Rough figures, taken from calculations and perturbed at random

- cubic Y2O3, Al on the Y site paired with Si at an Y site: approximate HSE06 (remark: some electrons of Al_Y–Si_Y(-2) may be the host's own) transition level for -1/-2 relative to the VBM 5.85 eV
- α-quartz SiO2 [P3221], first-neighbour pair formed by substitutional Ge on the Si site and a vacant O site: approximate HSE06 (remark: Ge_Si–v_O(+2) may not be converged) +2/0 charge-state transition energy above the VBM 1.58 eV
- tetragonal SrTiO3, nearest-neighbor pair of scandium at a titanium site and scandium in place of one titanium atom: approximate HSE06 (remark: sensitive to the host's soft mode; the perfect host can distort, which the reference lacks) position of the 0/-2 level above the VBM -0.36 eV
- alpha-GaN, nearest-neighbor pair of a vacant N site and a vacancy on the Ga site: approximate HSE06 (remark: a lower state of v_Ga–v_N(+2) may be missing) ε(+2/+1) above the valence band maximum 1.03 eV
- beta-Si3N4, Ge_Si substitutional defect next to Al substituting for Si: approximate HSE06 ε(0/-1) above the valence band maximum 0.04 eV
- monoclinic HfO2 [P21/c], Mg_Hf-W_Hf complex: approximate HSE06 thermodynamic charge transition level (-1/-2) from the valence band 4.06 eV
- fluorite CaF2, V_Ca-F_i pair: approximate HSE06 (remark: the host may rearrange around v_Ca–F_i(+2); the host may rearrange around v_Ca–F_i(+1)) +2/+1 thermodynamic level (from VBM) 0.49 eV
- diamond-cubic Ge, 1NN complex of an extra F atom between lattice sites with B at a site normally held by Ge: approximate HSE06 thermodynamic charge transition level (0/-2) from the valence band 0.46 eV
- cubic diamond (C), 1NN complex of the C monovacancy with Al occupying one C site: approximate HSE06 transition level above valence band (-1/-2) 2.26 eV
- ZrSiO4 [I41/amd], F on O's site next to a vacancy of Zr: approximate HSE06 (remark: the host may rearrange around F_O–v_Zr(+2); a lower state of F_O–v_Zr(+2) may be missing; the host may rearrange around F_O–v_Zr(+1)) (+2/+1) level measured from the valence band maximum 0.64 eV
- diamond cubic Si [Fd-3m], 1NN complex of the F interstitial with F at an interstitial site: approximate HSE06 transition level for +2/0 relative to the VBM 0.18 eV
- bixbyite Sc2O3, Mg on Sc's site: approximate HSE06 (remark: the host may rearrange around Mg_Sc(+1)) +1/0 charge-state transition energy above the VBM 0.25 eV